At the ML-r2SCAN meta-GGA level, a (211)-oriented MnCoSn4 surface (P4/mcc) shows a work function of 4.3 eV.
At the ML model of a dielectric-dependent hybrid+SOC level, the interface of SrHf0.75Ti0.25O3 with LaAl0.75Sc0.25O3 (substrate: SrTiO3(001)) (remark: this method failed a lab check) shows a hole barrier from the first layer into the second of -0.2 eV.
According to ML-r2SCAN meta-GGA, La3Al4Rh8C2 (R-3m) has a shear modulus of 66 GPa.
At the ML-r2SCAN meta-GGA level, Sc3Ru3GeSi2 (P-62m) shows a bulk modulus of 169 GPa.
According to ML-r2SCAN meta-GGA, a-Al0.63Mg0.3Ti0.07Ox (remark: a learned potential made the glass) has a predicted gap with tail states of 3.4 eV.
At the ML-r2SCANh level, Ag4O2N2Se (Pna21) shows a predicted band gap of 1.7 eV.
At the ML-r2SCAN+U level, a neutral O-site vacancy (v_{O}) in V7Bi2O17 (P2/m) (O-rich) shows a defect formation energy of 3.3 eV.
At the ML-HSE06+SOC level, the interface of AlAs with InAlAs (In content 6.25%) (substrate: GaAs(001)) (remark: this method failed a lab check) shows an electron barrier from the first layer into the second of 0.0 eV.
According to ML-r2SCAN meta-GGA, amorphous silicon tantalum aluminum oxynitride (Si0.81Ta0.14Al0.05O1.154N0.594) (remark: a learned potential made the glass) has a predicted gap with tail states of 2.5 eV.
According to ML-r2SCAN+rVV10, amorphous Ge29S26Te45 (remark: a learned potential made the glass) has a formation energy of -0.1 eV/atom.
According to ML-r2SCAN+rVV10, a-Al0.67Ti0.19La0.09Nb0.05Ox (remark: a learned potential made the glass) has a formation energy of -3.3 eV/atom.
At the ML-r2SCAN meta-GGA level, Y3FeIn3Ge2 (P-62m) shows a plasma frequency of 1.2 eV.
According to ML-r2SCAN+rVV10, P-3m1 La2O3(01-11)/P-3m1 Er2O2Se(0001) (remark: this method failed a lab check) has a work of separation of 1.8 J/m².
At the ML-r2SCAN+rVV10 with HSE06 band edges level, the I4/mmm In(001)/P63/mmc Zr2N2S(10-10) contact, lattice match 2 (remark: this method failed a lab check) shows an electron barrier of 0.1 eV.
At the ML-r2SCAN meta-GGA level, the (02-21) surface of Ta3O (R-3c) shows a surface energy of 2.2 J/m2.
At the ML-r2SCAN+rVV10 level, a-Hf0.68Zn0.17Mg0.15Ox (remark: a learned potential made the glass) shows a density of 8.4 g/cm³.
According to ML-r2SCAN+rVV10, ordered Ba0.5Ca0.5Cl2 (P63mc) has a mean lattice thermal conductivity with one isotope of each element at 300 K by the Boltzmann equation in r2SCAN of 0.8 W/(m K).
At the ML-r2SCAN+rVV10 level, P63/mmc Zr2InN(0001)/Pnma SnSe(100), lattice match 2 (remark: this method failed a lab check) shows a work of separation of 2.7 J/m².
According to ML-r2SCAN meta-GGA, Ca3In6Fe4Ge4Rh8 (Pnma) has a bulk modulus of 118 GPa.
According to ML-r2SCAN meta-GGA, the (105) surface of Th2GeN2 (I4/mmm) has a work function of 3.0 eV.
At the ML-HSE06+SOC level, the interface of ZnSTe (Te content 37.5%) with Si0.0625Ge0.84375Sn0.09375 (substrate: Si0.5Ge0.5(001)) (remark: this method failed a lab check) shows an electron barrier from the first layer into the second of -0.2 eV.
According to ML-r2SCAN meta-GGA, a neutral O vacancy in HfO (P-62m) (O-rich) has a defect formation energy of 5.9 eV.
According to ML-HSE06+SOC, the interface of InGaAs (In content 37.5%) with In0.25Al0.5625Ga0.1875As (substrate: GaAs(110)) (remark: this method failed a lab check) has an electron barrier from the first layer into the second of 0.5 eV.
At the ML-r2SCAN meta-GGA level, a (010)-oriented ScBSi surface (C2/c) shows a work function of 4.2 eV.